a-SiO2/a-HfO2 (oxide layer: 50% Mg + 50% Rb)
functional: ML-DFT-r2SCAN
remark: a learned potential made the glass; this method failed a lab check; the HfO2 is largely crystalline
threshold shift: -1.282 V

a-SiO2/a-HfO2 (oxide layer: 75% Ta + 25% Si)
functional: ML-DFT-r2SCAN
remark: a learned potential made the glass; this method failed a lab check; the HfO2 is largely crystalline
threshold shift: -0.195 V